# Approximate values from a learned model for materials that may not exist

## Bi0.5La0.5ScO3/SrSn0.5Zr0.5O3 heterojunction on a (001) CaTiO3 substrate
an ML model of a dielectric-dependent hybrid + SOC results
remark: this method failed a lab check
electron barrier from the first layer into the second: 1.6 eV

## film of monoclinic MgV2O6(001) on K2NiF4-type Ba2ZrS4(001)
ML-r2SCAN+rVV10 with HSE06 band edges results
valence offset (film less substrate): -1.9 eV

## Ge12ScY7 (space group P-1), (11-1) surface plane
ML-DFT (r2SCAN) results
work function: 3.9 eV

## Ca3Pt in contact with a-SiO2
ML-DFT (r2SCAN) results
remark: a learned potential made the glass; this method failed a lab check
effective work function: 3.0 eV

## Ga2Nb3Ni2Ti3 (space group R-3m), (0001) surface plane
an ML model of the study of adsorption in HSE06+D4 (starting from r2SCAN's structures) results
adsorption energy of F by HSE06+D4: -2.4 eV

## EuInCu2SiS5 (space group P-1)
ML-DFT (r2SCAN) results
electron effective mass: 0.9 electron masses

## a-HfYSiAlOx (Hf:Y:Si:Al = 45:29:22:4)
ML-DFT (r2SCAN) results
remark: a learned potential made the glass
static dielectric constant: 15

## Ir3Ru3Zr2 (space group Amm2)
ML-DFT (r2SCAN) results
plasma frequency: 4.9 eV

## H16C8N8ClO7 (space group P21)
ML-r2SCAN+rVV10, without spin-orbit coupling, over all directions results
electron effective mass: 15 electron masses

## CoLiO2 (space group P63/mmc)
ML-hybrid DFT (HSE06) results
electronic permittivity: 5.0

## F2Ni2O3Te (space group Pnma)
ML-DFT (r2SCAN) results
remark: without LO-TO splitting
highest zone-center phonon: 779 cm⁻¹

## Cs2UWSb2O12 (space group Pmc21)
ML-hybrid DFT (HSE06) results
predicted band gap: 3.5 eV

## La4NiSb (space group P21/m), (100) surface plane
ML-DFT (r2SCAN) results
surface energy: 0.7 J/m²

## amorphous magnesium silicon oxide (Si/(Mg+Si) = 0.19)
ML-r2SCAN+rVV10 results
remark: a learned potential made the glass
formation energy: -2.9 eV/atom

## Co3Fe4Ge (space group R-3m)
ML-DFT (r2SCAN) results
formation energy: -0.2 eV per atom

## AgCa2Ga3 (space group Pmm2)
ML-DFT (r2SCAN) results
formation energy: -0.5 eV per atom